Surrogate-model predictions

At the estimated HSE06 level, Mg on Si's site next to a vacancy of Si in Si2N2O (Cmc21) (remark: shallow levels aren't counted) shows a transition level above valence band (-5/-6) of 5.26 eV.
At the surrogate HSE06 level, the (Sn_Ga + Na_Ga) complex in cubic gallium arsenide shows a binding energy (positive if they attract) (between neutral defects) of 1.6 eV.
At the estimated HSE06 level, the (Be_i + Sc_Mg) complex in periclase (magnesium oxide) shows a binding energy (positive if they attract) (Fermi level at the valence band's top) of -0.98 eV.
At the surrogate HSE06 level, the (Te_O + Al_Cu) complex in Cu2O (cuprous oxide) (Pn-3m) shows a binding energy (positive if they attract) (Al_Cu(0) + Te_O(0) → Al_Cu–Te_O(0)) of 0.34 eV.
At the ML-r2SCAN level, Hf migration by the interstitial mechanism in CaF2 (Fm-3m) (fluorite-type, charge +4) shows a migration barrier of 2.97 eV.
At the estimated HSE06 level, the (Si_Mo + B_Mo) complex in 2H-molybdenum disulfide (P6_3/mmc) shows a binding energy (positive if they attract) (B_Mo(0) + Si_Mo(0) → B_Mo–Si_Mo(0)) of 0.68 eV.
At the estimated HSE06 level, the (W_Zr + Ge_Zr) complex in monoclinic zirconia (P2_1/c) shows a binding energy (positive if they attract) (Ge_Zr(-2) + W_Zr(-1) → Ge_Zr–W_Zr(-3)) of -0.25 eV.
At the estimated HSE06 level, the (Mo_Sc + Hf_Sc) complex in bixbyite scandium oxide (remark: shallow levels aren't counted) shows a transition level below conduction band (+3/+2) of 3.37 eV.
At the ML-HSE06 level, Mo migration by the interstitial mechanism in LaAlO3 (R-3c) (rhombohedral, charge +1) shows a migration barrier of 1.87 eV.
According to surrogate HSE06, the (Y_Hf + As_O) complex in monoclinic hafnium oxide (P2_1/c) (remark: shallow levels aren't counted) has a transition level above valence band (+2/+1) of 2.34 eV.
At the ML-estimated HSE06 level, C on Ti's site next to Fe on Ti's site in rutile TiO2 (P42/mnm) shows a binding energy (positive if they attract) (C_Ti(0) + Fe_Ti(-1) → C_Ti–Fe_Ti(-1)) of 0.17 eV.
At the ML-predicted HSE06 level, the (N_i + Si_C) complex in C (carbon) (Fd-3m) shows a binding energy (positive if they attract) (Si_C(0) + N_i(-1) → Si_C–N_i(-1)) of 0.51 eV.
At the ML-predicted HSE06 level, Ga on Al's site next to interstitial C in wurtzite AlN (P63mc) (remark: shallow levels aren't counted) shows a transition level above valence band (+4/+2) of 0.68 eV.
According to ML-HSE06, the (V_S + Sr_Zn) complex in zincblende zinc sulfide (F-43m) (remark: shallow levels aren't counted) has a transition level above valence band (-1/-2) of 3.17 eV.
According to ML-predicted HSE06, the (Ni_i + Al_Ga) complex in wurtzite gallium nitride has a binding energy (positive if they attract) (Al_Ga(0) + Ni_i(+1) → Al_Ga–Ni_i(+1)) of 0 eV.
According to ML-HSE06, Sc migration by the interstitial mechanism in InP (F-43m) (zinc-blende, charge +1) has a migration barrier of 1.19 eV.
At the estimated HSE06 level, the (C_i + Sn_Zr) complex in ZrSiO4 (zirconium silicate) (I4_1/amd) shows a binding energy (positive if they attract) (Sn_Zr(-1) + C_i(-2) → Sn_Zr–C_i(-3)) of 0.34 eV.
According to ML-estimated HSE06, the (Na_Zn + Fe_Zn) complex in wurtzite zinc oxide (P6_3mc) (remark: shallow levels aren't counted) has a transition level above valence band (+1/0) of 0.57 eV.
According to estimated HSE06, the (Si_Ga + Be_In) complex in InGaZnO4 (IGZO) (P2/m) (compositionally ordered alloy) has a binding energy (positive if they attract) (between neutral defects) of 2.59 eV.
According to ML-HSE06, the (Sn_Hf + Be_Si) complex in hafnon (hafnium silicate) has a binding energy (positive if they attract) (Be_Si(+1) + Sn_Hf(0) → Be_Si–Sn_Hf(+1)) of 0.35 eV.
At the ML-predicted HSE06 level, Sc on Al's site next to Si on Al's site in zinc-blende AlAs (F-43m) shows a binding energy (positive if they attract) (Fermi level at the conduction band's bottom) of 0.05 eV.
According to ML-HSE06, the (Se_O + F_O) complex in monoclinic gallium oxide (remark: shallow levels aren't counted) has a transition level above valence band (+5/+3) of 0.44 eV.
At the surrogate HSE06 level, the (Cu_Si + C_O) complex in α-quartz silica (P3_221) (remark: shallow levels aren't counted) shows a transition level above valence band (-2/-3) of 6.51 eV.
At the surrogate r2SCAN level, Hf hopping between interstitial positions in θ-alumina (neutral) shows a migration barrier of 1.12 eV.
At the ML-r2SCAN level, vanadium hopping between interstitial positions in bulk 2H-tungsten diselenide (+1 charge state) shows a migration barrier of 1.28 eV.
According to ML-predicted HSE06, the (V_N + Se_N) complex in c-boron nitride (remark: shallow levels aren't counted) has a transition level above valence band (0/-1) of 5.66 eV.
According to ML-HSE06, As on C's site next to Mg on Si's site in 4H-SiC (P63mc) has a binding energy (positive if they attract) (between neutral defects) of 3.35 eV.
At the ML-estimated HSE06 level, Hf on Ge's site next to Mg on Ge's site in alpha-quartz GeO2 (P3121) shows a binding energy (positive if they attract) (Fermi level at the conduction band's bottom) of 0.18 eV.
According to estimated HSE06, the (O_i + W_Y) complex in C-type yttrium oxide has a binding energy (positive if they attract) (W_Y(+2) + O_i(-2) → W_Y–O_i(0)) of 1.62 eV.
According to ML-HSE06, the (V_Zr + Ag_Hf) complex in HfZrO4 (HZO) (Pc) (compositionally ordered alloy) has a binding energy (positive if they attract) (Ag_Hf(-3) + v_Zr(-2) → Ag_Hf–v_Zr(-5)) of -0.01 eV.
According to surrogate HSE06, the (N_Si + Ag_Si) complex in diamond cubic silicon (Fd-3m) has a binding energy (positive if they attract) (between neutral defects) of 1.88 eV.
According to estimated r2SCAN, N hopping between interstitial positions in garnet YAG (+1 charge state) has a migration barrier of 1.09 eV.